Estimated by a model fitted to DFT

With ML-predicted r2SCAN+rVV10, we obtain for AlO₂H(100) with a CdTe(100) overlayer a W_sep of 0.29 J/m^2.
Calculations on Cu₂CdSiS₄(010) with a K(111) overlayer with ML-predicted r2SCAN+rVV10 (remark: this method failed a lab check: work of separation) yield a W_sep of 0.66 J/m^2.
With ML-predicted r2SCAN+rVV10, we obtain for Ti₂AlN(10-10) with a Fe(100) overlayer a W_sep of 2.74 J/m^2.
With ML-predicted r2SCAN+rVV10, we obtain for C2/m NbSb2(10-1) on Pnma BaI2(101) (remark: this method failed a lab check: work of separation) a W_sep of 0.32 J/m^2.
With ML-predicted r2SCAN+rVV10, we obtain for TmAu(110) with a PtGe₂(110) overlayer a W_sep of 2.44 J/m^2.
Calculations on Sr₂TiO₄(110) with an Ac(100) overlayer with ML-predicted r2SCAN+rVV10 (remark: this method failed a lab check: work of separation) yield a W_sep of 1.24 J/m^2.
Calculations on RuSb₂(010) with a CuInS₂(101) overlayer with ML-predicted r2SCAN+rVV10 yield a W_sep of 0.82 J/m^2.
With ML-predicted r2SCAN+rVV10, we obtain for PbClF(001) with a Mo₂N(001) overlayer (remark: this method failed a lab check: work of separation) a W_sep of 0.8 J/m^2.
Calculations on Be(0001)/MoO₂(100) (tugarinovite structure) with ML-predicted r2SCAN+rVV10 (remark: this method has passed no lab check, and failed one on pairs that react) yield a W_sep of 1.99 J/m^2.
Calculations on Ti₅Si₄(001) with a Na(100) overlayer with ML-predicted r2SCAN+rVV10 yield a W_sep of 1.23 J/m^2.
With ML-predicted r2SCAN+rVV10, we obtain for Nb₅Si₃(110) with a Ti(0001) overlayer a W_sep of 4.95 J/m^2.
Calculations on ilmenite-type CaSnO₃(01-12) with a FeRh(110) overlayer with ML-predicted r2SCAN+rVV10 (remark: this method failed a lab check: work of separation) yield a W_sep of 2.08 J/m^2.
Calculations on Sc(0001) on Ti-ended CaTiO3(010) (orthorhombic perovskite structure) with ML-predicted r2SCAN+rVV10 (remark: this method failed a lab check: a work of adhesion's change between two substrates) yield a W_sep of 2.92 J/m^2.
Calculations on Ce(111)/NaTaO₃(010) (orthorhombic perovskite structure) with ML-predicted r2SCAN+rVV10 (remark: this method failed a lab check: a work of adhesion's change between two substrates) yield a W_sep of 1.15 J/m^2.
With ML-predicted r2SCAN+rVV10, we obtain for Sr₃SnO(110) with a Ru₂Si(010) overlayer a W_sep of 1.39 J/m^2.
With ML-predicted r2SCAN+rVV10, we obtain for Im-3m Li(110) on Cmcm ZrSi2(021) a W_sep of 1.98 J/m^2.
Calculations on ScGe(111) with a body-centered cubic W(100) overlayer with ML-predicted r2SCAN+rVV10 yield a W_sep of 3.77 J/m^2.
Calculations on Dy(10-10) with a Nb₆C₅(11-1) overlayer with ML-predicted r2SCAN+rVV10 yield a W_sep of 3.37 J/m^2.
With ML-predicted r2SCAN+rVV10, we obtain for SiC₂N₄(100) with a CoO(100) overlayer a W_sep of 1.24 J/m^2.
With ML-predicted r2SCAN+rVV10, we obtain for CaWO₄(112) with a NbP(001) overlayer (remark: this method failed a lab check: work of separation) a W_sep of 1.57 J/m^2.
With ML-predicted r2SCAN+rVV10, we obtain for KH(100) with a MgSe₂(100) overlayer a W_sep of 0.35 J/m^2.
With ML-predicted r2SCAN+rVV10, we obtain for FeNi₃(110) with a HfSi(001) overlayer a W_sep of 3.53 J/m^2.
With ML-predicted r2SCAN+rVV10, we obtain for Pna21 CdP2(100) on P-4m2 Ga2AsP(100) [zincblende (110)] a W_sep of 1.05 J/m^2.
Calculations on Pm-3n Nb3Au(100) on R-3m Sr2NBr(10-14) with ML-predicted r2SCAN+rVV10 (remark: this method failed a lab check: work of separation) yield a W_sep of 1.57 J/m^2.
Calculations on TbNiSb(110) with a hexagonal La(0001) overlayer with ML-predicted r2SCAN+rVV10 (remark: this method failed a lab check: work of separation) yield a W_sep of 2.2 J/m^2.
Calculations on Fm-3m Pt(111) on P-3m1 TiSe2(0001) with ML-predicted r2SCAN+rVV10 yield a W_sep of 1.15 J/m^2.
With ML-predicted r2SCAN+rVV10, we obtain for C2/m Hf2Te(001) on C2/c SrAl4O7(110) (remark: this method failed a lab check: work of separation) a W_sep of 1.3 J/m^2.
Calculations on P4/mmm TiAlN2(001) [rock salt (100)] on Fm-3m LaBi(100) with ML-predicted r2SCAN+rVV10 yield a W_sep of 1.09 J/m^2.
Calculations on R32 Ni3Se2(01-12) on R-3m B(01-12) with ML-predicted r2SCAN+rVV10 (remark: this method failed a lab check: work of separation) yield a W_sep of 2.13 J/m^2.
Calculations on Nb₃Sn(110) with a Nb(110) overlayer with ML-predicted r2SCAN+rVV10 yield a W_sep of 4.33 J/m^2.
With ML-predicted r2SCAN+rVV10, we obtain for F-43m BP(110) on Pnnm CaBr2(010) a W_sep of 0.53 J/m^2.
With ML-predicted r2SCAN+rVV10, we obtain for RuSb₂(101) with a Ti₃AlC(100) overlayer (remark: this method failed a lab check: work of separation) a W_sep of 2.93 J/m^2.